These calculated values have been blurred a little, so none is exact.

The short answer is that the approximate DFT-HSE06 binding energy (positive if they attract) (Fermi level at the host's own trapped hole's level) for Ge on La's site next to Zr on La's site in hexagonal La2O3 (P-3m1) (remark: the host may rearrange around Ge_La–Zr_La(+3)) is 0.4 eV.
With approximate r²SCAN+rVV10 with HSE06 band edges, the electron barrier from the lower sheet into the upper for monolayer phosphorene stacked on monolayer CdI2 is about -0.28 eV.
In the approximate DFT-r2SCAN description of a film of crystalline Mo3AlC4 on amorphous HfO2, with 7 interfacial O atoms per nm² (remark: a learned potential made the glass), the unrelaxed work of separation is 2.5 J/m².
According to approximate DFT-HSE06, the binding energy (positive if they attract) (between neutral defects) for the (K(Sn) + N(O)) complex in alpha-OSn (P4/nmm, #129) equals about -0.5 eV.
